1. Sr<sub>3</sub>Ni<sub>4</sub>Si<sub>4</sub> (strontium nickel silicide) (I-43m, cubic): ML-r²SCAN volume-normalised absorption cross-section of a small spherical particle in water over 400–700 nm 20.6 μm²/μm³
2. intermetallic Ca<sub>5</sub>Zn<sub>2</sub>Ga (I4/mcm, tetragonal): ML-r²SCAN volume-normalised absorption cross-section of a small spherical particle in water over 400–700 nm 42.1 μm²/μm³
3. intermetallic Sc<sub>4</sub>AlGa<sub>12</sub> (Im-3m, cubic): ML-r²SCAN volume-normalised absorption cross-section of a small spherical particle in water over 400–700 nm 10.7 μm²/μm³
4. intermetallic Bi<sub>3</sub>Nb<sub>3</sub>Co<sub>2</sub> (Immm, orthorhombic): ML-r²SCAN volume-normalised absorption cross-section of a small spherical particle in water over 400–700 nm 10.5 μm²/μm³
5. Al<sub>3</sub>AuB<sub>4</sub> (aluminum gold boride) (Pmmm, orthorhombic): ML-r²SCAN volume-normalised absorption cross-section of a small spherical particle in water over 400–700 nm 14.9 μm²/μm³
6. intermetallic Mg<sub>2</sub>Cu<sub>5</sub>Ga (Pbam, orthorhombic): ML-r²SCAN volume-normalised absorption cross-section of a small spherical particle in water over 400–700 nm 18.5 μm²/μm³
7. intermetallic Sc<sub>4</sub>Pd<sub>2</sub>Pt (R-3m, rhombohedral): ML-r²SCAN volume-normalised absorption cross-section of a small spherical particle in water over 400–700 nm 25.0 μm²/μm³
8. intermetallic SrSn<sub>2</sub> (Ibam, orthorhombic): ML-r²SCAN volume-normalised absorption cross-section of a small spherical particle in water over 400–700 nm 13.3 μm²/μm³
9. intermetallic Y<sub>2</sub>Rh<sub>5</sub>Pt<sub>5</sub> (Pmmm, orthorhombic): ML-r²SCAN volume-normalised absorption cross-section of a small spherical particle in water over 400–700 nm 13.9 μm²/μm³
10. HfTi<sub>3</sub>NbSiSb<sub>3</sub>W<sub>3</sub> (P4/nmm, tetragonal): ML-r²SCAN volume-normalised absorption cross-section of a small spherical particle in water over 400–700 nm 11.6 μm²/μm³
11. AlSiRu3 (Im-3m): ML-r²SCAN volume-normalised absorption cross-section of a small spherical particle in water over 400–700 nm 13.0 μm²/μm³
12. Li<sub>2</sub>Zr<sub>10</sub>B<sub>2</sub>Rh<sub>7</sub> (R-3, rhombohedral): ML-r²SCAN volume-normalised absorption cross-section of a small spherical particle in water over 400–700 nm 13.8 μm²/μm³